Ca(001) bonded to Ta2O5(110)
functional: ML-r2SCAN+rVV10 with HSE06 band edges
Φ_Bn: 0.49 eV

Ga(010) bonded to LaOBr(001)
functional: ML-r2SCAN+rVV10 with HSE06 band edges
Φ_Bn: 1.90 eV

Tl(0001) bonded to YAlO3(100)
functional: ML-r2SCAN+rVV10 with HSE06 band edges
Φ_Bn: 2.99 eV

Ag(001) on BaO(001) (rock salt structure)
functional: ML-r2SCAN+rVV10 with HSE06 band edges
Φ_Bn: 1.80 eV

Na(110) bonded to baddeleyite-structured ZrO2(001)
functional: ML-r2SCAN+rVV10 with HSE06 band edges
Φ_Bn: 0.55 eV

NiAl(110) bonded to Si2N2O(110)
functional: ML-r2SCAN+rVV10 with HSE06 band edges
Φ_Bn: 4.05 eV

Os(0001) on Sn-ended CaSnO3(010) (orthorhombic perovskite structure)
functional: ML-r2SCAN+rVV10 with HSE06 band edges
Φ_Bn: 1.54 eV

Pd(111) on LaPO4(001) (monazite structure)
functional: ML-r2SCAN+rVV10 with HSE06 band edges
Φ_Bn: 3.96 eV

Ce(001) bonded to MgGa2O4(001)
functional: ML-r2SCAN+rVV10 with HSE06 band edges
Φ_Bn: 0.44 eV

Pd(111) bonded to KBr(110)
functional: ML-r2SCAN+rVV10 with HSE06 band edges
Φ_Bn: 2.54 eV

V(110) on InTaO4(010) (wolframite structure)
functional: ML-r2SCAN+rVV10 with HSE06 band edges
Φ_Bn: 1.08 eV

Pt3Sn(111) bonded to BeO(11−20)
functional: ML-r2SCAN+rVV10 with HSE06 band edges
Φ_Bn: 5.54 eV

Cr(110) on CaMoO4(001) (scheelite structure)
functional: ML-r2SCAN+rVV10 with HSE06 band edges
Φ_Bn: 0.57 eV

W(110) on BaO-ended BaZrO3(001) (cubic perovskite structure)
functional: ML-r2SCAN+rVV10 with HSE06 band edges
Φ_Bn: 0.88 eV

Pt(111) bonded to ThO2(110)
functional: ML-r2SCAN+rVV10 with HSE06 band edges
Φ_Bn: 3.98 eV

Ti(0001) on SrSnO3(001) (orthorhombic perovskite structure)
functional: ML-r2SCAN+rVV10 with HSE06 band edges
Φ_Bn: -0.19 eV

Cd(0001) bonded to Y2SiO5(−111)
functional: ML-r2SCAN+rVV10 with HSE06 band edges
Φ_Bn: 2.81 eV

Pt(111) on LaPO4(010) (monazite structure)
functional: ML-r2SCAN+rVV10 with HSE06 band edges
Φ_Bn: 4.60 eV

Rh(111) bonded to corundum-structured Al2O3(01−12)
functional: ML-r2SCAN+rVV10 with HSE06 band edges
Φ_Bn: 4.49 eV

Sn(100) bonded to LiCl(110)
functional: ML-r2SCAN+rVV10 with HSE06 band edges
Φ_Bn: 4.08 eV

Os(0001) on LaGaO3(120) (orthorhombic perovskite structure)
functional: ML-r2SCAN+rVV10 with HSE06 band edges
Φ_Bn: 2.59 eV

Rh(001) on Ga2O3(01−12) (corundum structure)
functional: ML-r2SCAN+rVV10 with HSE06 band edges
Φ_Bn: 1.62 eV

V(110) bonded to Na2O(111)
functional: ML-r2SCAN+rVV10 with HSE06 band edges
Φ_Bn: 2.32 eV

Ir(111) bonded to BeO(11−20)
functional: ML-r2SCAN+rVV10 with HSE06 band edges
Φ_Bn: 5.76 eV

Sb(0001) bonded to Sr-terminated SrHfO3(010)
functional: ML-r2SCAN+rVV10 with HSE06 band edges
Φ_Bn: 3.81 eV

Nb(110) bonded to LiYF4(112)
functional: ML-r2SCAN+rVV10 with HSE06 band edges
Φ_Bn: 3.48 eV

Ni(111) bonded to AlF3(10−10)
functional: ML-r2SCAN+rVV10 with HSE06 band edges
Φ_Bn: 2.62 eV

Pb(001) bonded to ScPO4(100)
functional: ML-r2SCAN+rVV10 with HSE06 band edges
Φ_Bn: 1.75 eV

Ag(001) bonded to LiF(110)
functional: ML-r2SCAN+rVV10 with HSE06 band edges
Φ_Bn: 5.96 eV

Ag(001) bonded to Al-terminated LiAlO2(101)
functional: ML-r2SCAN+rVV10 with HSE06 band edges
Φ_Bn: 3.25 eV

Pt(001) bonded to PbWO4(101)
functional: ML-r2SCAN+rVV10 with HSE06 band edges
Φ_Bn: 2.62 eV

Fe(110) bonded to zinc blende-structured SiC(110)
functional: ML-r2SCAN+rVV10 with HSE06 band edges
Φ_Bn: 0.49 eV